About these data: all values are estimated by a machine-learned model of the named method and are neither calculated nor measured. Some random noise has been added.

For reference, the ML-estimated HSE06 pair binding strength (energy by which the neutral pair lies below its separate neutral constituents) for the S-on-Si substitution next to Ru on the Si sublattice in silicon is 2.08 eV.
Modelling Ta(110) bonded to TiO2-ended SrTiO3(001) (cubic perovskite structure) with Cr impurities at 9.9e14 cm⁻² in between (remark: this method failed a lab check: a work of adhesion's change between two substrates) with ML-estimated r2SCAN+rVV10, one finds that the relaxed adhesion energy (work per area to split the interface, minimized over which surface keeps the impurity) is 2.4 J/m2.
When an interstitial H atom at the buried interface of Cr (bcc)-covered SiGe(001) (remark: an idealized interface) is treated with ML-estimated r2SCAN, the segregation energy (negative when the best interface site is more stable than a site inside the semiconductor) is -1.8 eV.
For a single Bi atom replacing Si and one Ru atom in an interstitial position on neighbouring sites in SiGe, ordered as zinc blende (the real alloy is random), the ML-estimated HSE06 binding energy (energy released when two neutral defects form a neutral pair) is 0.0 eV.
Modelling the nearest-neighbour pair of the Mg_Si substitutional defect and one Na atom in place of a host Si atom in Si (Fd-3m) with ML-estimated HSE06, one finds that the pair binding strength (energy by which the neutral pair lies below its separate neutral constituents) is about 2.0 eV.
According to ML-estimated r2SCAN, the segregation energy (final minus initial energy as the dopant leaves the semiconductor interior for the best interface site) for the B interstitial at the plane of contact between LaCu2 and Si(001) (remark: an idealized interface) equals -4.0 eV.
For the pair stabilization energy (energy saved by combining two neutral defects into a neutral complex) for Hf occupying one Ge site and a substitutional Sr atom in adjacent positions in the Ge (Fd-3m) lattice, the ML-estimated HSE06 value is 2.06 eV.
The ML-estimated HSE06 value of the complex binding energy (sum of the two neutral formation energies minus that of the neutral pair) for the F-on-Si substitution and W at a site normally held by Ge in adjacent positions in the SiGe lattice is 2.48 eV.
The entry for a complex of one vacancy and three Mg and one Sb on adjoining lattice sites in Si (Fd-3m) records the ML-estimated HSE06 total neutral-cluster binding energy as 6.8 eV.
ML-estimated HSE06 sequential binding energy (energy with which the preformed neutral cluster holds one further neutral interstitial) for interstitial Ni held at a vacancy whose nearest neighbours include three In in Ge: 1.6 eV.
The ML-estimated r2SCAN+rVV10 film-substrate work of separation (including relaxation, with the impurity remaining on the surface where it is more stable) for ζ-Fe2N-type V2C(110) coated with Ag(001), with 1.1e15 C atoms per square centimetre at the boundary (remark: this method has passed no lab check, and failed one on pairs that react) is 1.1 J/m2.
Within the ML-estimated r2SCAN approximation, the relaxed work of separation (impurity left on the energetically preferred surface) for the Ag(111)/rutile-type IrO2(110) boundary decorated with Cl at a dose of 1.1e15 cm^-2 (remark: not checked against measurements) takes the value 1.4 J/m².
The ML-estimated HSE06 pair binding energy (neutral charge states, negative if unbound) for a single Sb atom replacing Se as a nearest neighbour of an adsorbed vanadium atom in monolayer WSe2 is 1.75 eV.
The predicted defect-defect binding energy for the Ni_Ge substitutional defect in the first coordination shell of the Zn_Ge substitutional defect in Ge (Fd-3m) (remark: all defects neutral), using ML-estimated HSE06, is 0.48 eV.
For the Sn(100)/SrO(110) (rock salt structure) stack with a sheet density of 9.8e14 P atoms per cm² between the layers (remark: not checked against measurements), we find the ML-estimated r2SCAN work of separation (relaxed, with the impurity staying on whichever surface gives the lower energy) to be 0.2 J/m2.
